Neural-network predictions for known or invented materials.

crystal  symmetry  case  functional  remark  result
(100)-oriented Mg$_{4}$TeSe$_{2}$S surface  No. 25  -  ML-r2SCAN+rVV10  -  E$_{surf}$ 0.58 J m⁻²
Ibam SiS$_{2}$ (010)/F-43m CdTe (110) junction  -  -  ML-r2SCAN+rVV10 with HSE06 band edges  -  valence band offset (film relative to the substrate) -1.48 eV
Sr4Ga6O13  I-43m  Lu on Ga's site  ML-DD-RSH-CAM  further charges may be stable  charge-state transition level (0/-) referenced to the VBM 6.70 eV
Sn$_{3}$ZrO$_{8}$  No. 13  Sb incorporated on the Sn sublattice  an ML model of the study of a defect (r2SCAN, against HSE06's band edges)  further charges may be stable  mid-gap defect formation energy in the most favourable chemical-potential limit -1.36 eV
Mo$_{3}$Os deposited on GaP (001)  -  -  ML-r2SCAN with HSE06 band edges  this method failed a lab check  Schottky barrier Φ$_{n}$ 1.17 eV
InSn$_{2}$  No. 189  -  ML-r2SCAN  -  electrical resistivity at 300 K 18.6 μΩ·cm
(0001)-oriented Hf$_{2}$Ta$_{2}$C$_{3}$ surface  No. 166  -  ML-r2SCAN  -  work function 4.86 eV
crystalline AlRu/a-SiO$_{2}$ gate stack  -  -  ML-r2SCAN  a learned potential made the glass  unrelaxed W$_{sep}$ 1.12 J m⁻²
VGe$_{2}$ deposited on GaSb (001)  -  -  ML-r2SCAN with HSE06 band edges  this method failed a lab check  Schottky barrier Φ$_{n}$ 0.40 eV
glassy 41Al$_{2}$O$_{3}$·29.9Y$_{2}$O$_{3}$·29.1SiO$_{2}$  -  -  ML-r2SCAN  a learned potential made the glass  energy of formation -3.35 eV per atom
Y6VO12  R-3  (21-34) surface  ML-r2SCAN  -  work function 5.38 eV
junction between β-(Al$_{x}$Ga$_{1-x}$)$_{2}$O$_{3}$ (x = 0.125) and β-Al$_{0.75}$In$_{0.5}$Ga$_{0.75}$O$_{3}$, strained to β-Al$_{0.5}$Ga$_{1.5}$O$_{3}$ (−201)  -  -  an ML model of a dielectric-dependent hybrid with spin–orbit coupling  this method failed a lab check  valence band offset (first layer relative to the second layer) -0.36 eV
InAs covered by a-HfZrO$_{4}$  -  -  ML-r2SCAN with hybrid band edges  a learned potential made the glass; this method failed a lab check  conduction-edge offset (insulator relative to the semiconductor) 3.10 eV
NiCu$_{2}$TaBa$_{2}$As$_{5}$  No. 160  -  ML-r2SCAN  -  ħω_p 2.75 eV
Sb(0001) on Ti-ended Ti2AlC(0001) (211 MAX structure)  -  -  ML-r2SCAN+rVV10  this method failed a lab check  work of separation W$_{sep}$ 2.18 J m⁻²
Nb$_{4}$CuRbP$_{2}$S$_{20}$  No. 1  -  ML-HSEsol  without LO-TO splitting  highest-frequency Γ mode without LO–TO splitting 624 cm-1
P4/nmm LaCuOSe (100) deposited on I4/mmm Ba$_{2}$SnO$_{4}$ (001)  -  -  ML-r2SCAN+rVV10  this method failed a lab check  work of separation W$_{sep}$ 0.82 J m⁻²
glassy Al$_{0.75}$B$_{0.25}$O$_{1.39}$N$_{0.073}$  -  -  ML-r2SCAN  a learned potential made the glass  static dielectric constant 7.39
NaCuAl2Se4  I-42m  -  ML-r2SCAN and r2SCAN+rVV10  -  optical permittivity ε$_{opt}$ 5.58
(100)-oriented V$_{13}$RaO$_{18}$ surface  No. 1  from the bulk band edges  ML-r2SCAN+U  -  ionization energy 3.21 eV
glassy 74SiO$_{2}$·11Na$_{2}$O·10.4GeO$_{2}$·4.6P$_{2}$O$_{5}$  -  -  ML-r2SCAN+rVV10  a learned potential made the glass  E-modulus 54 GPa
I4/mcm TlInSe$_{2}$ (100)/P4mm BaTiO$_{3}$ (210) junction  -  -  ML-r2SCAN+rVV10 with HSE06 band edges  -  valence band offset (film relative to the substrate) 1.82 eV
Ga$_{6}$ZnBa  No. 10  -  ML-r2SCAN  -  ħω_p 4.81 eV
Ca$_{4}$P$_{2}$O$_{7}$  No. 2  -  ML-HSE06  without LO-TO splitting  highest-frequency Γ mode without LO–TO splitting 1003 cm-1